According to ML-r2SCAN, the (0001) surface plane of Bi<sub>2</sub>O (P-3m1) has an adsorption energy of H2O by r2SCAN of -0.24 eV.
At the ML-HSE06 level, Zn<sub>2</sub>N (P-31m) shows an estimated band gap of 0.00 eV.
According to ML-HSE06, amorphous Ga<sub>7</sub>Y<sub>3</sub>As<sub>45</sub>Se<sub>45</sub> (remark: a learned potential made the glass) has an estimated gap without tail states of 2.02 eV.
At the ML-r2SCAN+rVV10 with HSE06 band edges level, the Cu(111)/Sc<sub>2</sub>O<sub>3</sub>(110) interface shows an electron barrier of 2.40 eV.